Surrogate-model predictions for materials that may not exist:

ML-HSE06 gives a missing tin atom in triclinic Zn3Ni6Sn3Hg4Se10S6 [P-1, #2] (remark: further charges may be stable) a (0/-1) CTL above the VBM of 0.4 eV. ML-r²SCAN gives orthorhombic ordered Sr6Bi3W2Se1.5S4.5 [Pbam, #55] an average electron effective mass of 0.6 mₑ. ML-r²SCAN predicts that H-terminated diamond(111) covered by RuGa has an interfacial energy γ of 0.2 J/m². ML-r²SCAN+U and HSE06 predicts that rhombohedral Bi3CrO6 [R-3, #148] has a static dielectric constant ε0 of 31. ML-r²SCAN+rVV10 with HSE06 band edges gives W(110) on CaMoO4(001) (scheelite structure) an Ec − EF at the interface of 0.7 eV. ML-HSE06 predicts that monoclinic Ga2Te3 [Cc, #9] has an E_f of -0.4 eV atom⁻¹. ML-HSE06 gives a (211) slab of tetragonal ZnPtF4 [I4/mcm, #140] (from the bulk band edges) an ionisation energy of 7.7 eV. ML-HSE06 predicts that amorphous As79Ta21 oxide (remark: a learned potential made the glass) has an estimated band gap Eg including band-tail states of 4.4 eV.